# ML estimates for known or invented materials (not calculations)

Calculations on the InₓGa₁₋ₓAs (x = 0.4375)/In₀.₆₂₅Al₀.₃₇₅As₀.₈₁₂₅P₀.₁₈₇₅ heterojunction, pseudomorphic on GaAs₀.₃₇₅Sb₀.₆₂₅(110) with ML-HSE06+SOC (remark: this method failed a lab check) yield a conduction band offset of the second layer with respect to the first layer of 0.5 eV. Calculations on the InAs₁₋ₓSbₓ (x = 0.125)/AlSb heterojunction, pseudomorphic on Al₀.₅Ga₀.₅Sb(001) with ML-HSE06+SOC (remark: this method failed a lab check) yield a conduction band offset of the second layer with respect to the first layer of 1.4 eV. Calculations on the InₓGa₁₋ₓSb (x = 0.3125)/InₓAl₁₋ₓSb (x = 0.8125) heterojunction, pseudomorphic on ZnTe(001) with ML-HSE06+SOC (remark: this method failed a lab check) yield a conduction band offset of the second layer with respect to the first layer of 0.1 eV. With ML-HSE06+SOC, we obtain for the AlₓGa₁₋ₓN (x = 0.0625)/MgₓZn₁₋ₓO (x = 0.375) heterojunction, pseudomorphic on AlN(0001) (remark: this method failed a lab check) a conduction band offset of the second layer with respect to the first layer of 0.0 eV. With ML-HSE06+SOC, we obtain for the Al₀.₁₂₅Ga₀.₈₇₅As₀.₅Sb₀.₅/GaAs₁₋ₓSbₓ (x = 0.125) heterojunction, pseudomorphic on Al₀.₂₅Ga₀.₇₅Sb(110) (remark: this method failed a lab check) a conduction band offset of the second layer with respect to the first layer of -0.5 eV. With ML-HSE06+SOC, we obtain for the In₀.₃₁₂₅Al₀.₆₈₇₅As₀.₁₈₇₅P₀.₈₁₂₅/Hg₀.₂₅Zn₀.₇₅S₀.₈₇₅Te₀.₁₂₅ heterojunction, pseudomorphic on GaAs(001) (remark: this method failed a lab check) a conduction band offset of the second layer with respect to the first layer of -0.5 eV. With ML-HSE06+SOC, we obtain for the InₓGa₁₋ₓAs (x = 0.125)/In₀.₀₆₂₅Al₀.₄₃₇₅Ga₀.₅As heterojunction, pseudomorphic on GaAs(110) (remark: this method failed a lab check) a conduction band offset of the second layer with respect to the first layer of 0.4 eV. With ML-HSE06+SOC, we obtain for the HgₓMg₁₋ₓSe (x = 0.6875)/MgSe heterojunction, pseudomorphic on InP(001) (remark: this method failed a lab check) a conduction band offset of the second layer with respect to the first layer of 1.7 eV. Calculations on the Hg₀.₀₆₂₅Cd₀.₉₃₇₅S₀.₇₅Te₀.₂₅/InₓAl₁₋ₓAs (x = 0.25) heterojunction, pseudomorphic on GaAs₀.₁₈₇₅Sb₀.₈₁₂₅(001) with ML-HSE06+SOC (remark: this method failed a lab check) yield a conduction band offset of the second layer with respect to the first layer of 0.8 eV. Calculations on the In₀.₆₂₅Ga₀.₃₇₅As₀.₅₆₂₅P₀.₄₃₇₅/AlAs₁₋ₓSbₓ (x = 0.8125) heterojunction, pseudomorphic on GaSb(001) with ML-HSE06+SOC (remark: this method failed a lab check) yield a conduction band offset of the second layer with respect to the first layer of 1.1 eV. Calculations on Si/In0.5625Al0.4375As0.375P0.625 on AlP(001) with ML-HSE06+SOC (remark: this method failed a lab check) yield a conduction band offset of the second layer with respect to the first layer of 0.3 eV. With ML-HSE06+SOC, we obtain for the In₀.₆₈₇₅Al₀.₂₅Ga₀.₀₆₂₅P/InₓGa₁₋ₓP (x = 0.5) heterojunction, pseudomorphic on GaAs(001) (remark: this method failed a lab check) a conduction band offset of the second layer with respect to the first layer of 0.0 eV. Calculations on the Hg₀.₆₈₇₅Zn₀.₁₈₇₅Cd₀.₁₂₅Te/CdTe heterojunction, pseudomorphic on Zn₀.₁₈₇₅Mg₀.₈₁₂₅Se₀.₂₅Te₀.₇₅(001) with ML-HSE06+SOC (remark: this method failed a lab check) yield a conduction band offset of the second layer with respect to the first layer of 0.7 eV. With ML-HSE06+SOC, we obtain for the ZnS₁₋ₓTeₓ (x = 0.8125)/In₀.₈₁₂₅Al₀.₁₈₇₅As₀.₁₂₅P₀.₈₇₅ heterojunction, pseudomorphic on GaSb(001) (remark: this method failed a lab check) a conduction band offset of the second layer with respect to the first layer of -0.6 eV. With ML-HSE06+SOC, we obtain for the GaAs₁₋ₓPₓ (x = 0.25)/In₀.₂₅Ga₀.₇₅As₀.₇₅P₀.₂₅ heterojunction, pseudomorphic on GaAs(110) (remark: this method failed a lab check) a conduction band offset of the second layer with respect to the first layer of -0.1 eV. Calculations on the Si₁₋ₓGeₓ (x = 0.625)/Ge heterojunction, pseudomorphic on GaAs(001) with ML-HSE06+SOC (remark: this method failed a lab check) yield a conduction band offset of the second layer with respect to the first layer of 0.2 eV. With ML-HSE06+SOC, we obtain for the GaAs₁₋ₓPₓ (x = 0.9375)/Zn₀.₆₈₇₅Mg₀.₃₁₂₅Se₀.₆₂₅Te₀.₃₇₅ heterojunction, pseudomorphic on GaAs(001) (remark: this method failed a lab check) a conduction band offset of the second layer with respect to the first layer of 0.2 eV. Calculations on the InP/AlAs₀.₃₁₂₅P₀.₁₈₇₅Sb₀.₅ heterojunction, pseudomorphic on AlAs₀.₆₈₇₅Sb₀.₃₁₂₅(001) with ML-HSE06+SOC (remark: this method failed a lab check) yield a conduction band offset of the second layer with respect to the first layer of 0.5 eV. With ML-HSE06+SOC, we obtain for the InₓAl₁₋ₓAs (x = 0.8125)/GaAs₁₋ₓSbₓ (x = 0.875) heterojunction, pseudomorphic on InAs(001) (remark: this method failed a lab check) a conduction band offset of the second layer with respect to the first layer of 0.5 eV. With ML-HSE06+SOC, we obtain for the Al₀.₃₁₂₅Ga₀.₆₈₇₅As₀.₈₇₅P₀.₁₂₅/Hg₀.₂₅Zn₀.₅Cd₀.₂₅S heterojunction, pseudomorphic on InP(110) (remark: this method failed a lab check) a conduction band offset of the second layer with respect to the first layer of -0.5 eV. With ML-HSE06+SOC, we obtain for the Ge/AlₓGa₁₋ₓAs (x = 0.9375) heterojunction, pseudomorphic on GaAs(001) (remark: this method failed a lab check) a conduction band offset of the second layer with respect to the first layer of 0.0 eV. Calculations on Zn0.375Cd0.625S/Ge0.9375Sn0.0625 on Ge(110) with ML-HSE06+SOC (remark: this method failed a lab check) yield a conduction band offset of the second layer with respect to the first layer of 0.2 eV. Calculations on In0.8125Al0.1875As0.875P0.125/InP on In0.75Al0.25As(001) with ML-HSE06+SOC (remark: this method failed a lab check) yield a conduction band offset of the second layer with respect to the first layer of 0.2 eV. With ML-HSE06+SOC, we obtain for the Si₁₋ₓGeₓ (x = 0.90625)/Si₀.₇₈₁₂₅Ge₀.₁₈₇₅Sn₀.₀₃₁₂₅ heterojunction, pseudomorphic on Ge(001) (remark: this method failed a lab check) a conduction band offset of the second layer with respect to the first layer of -0.6 eV.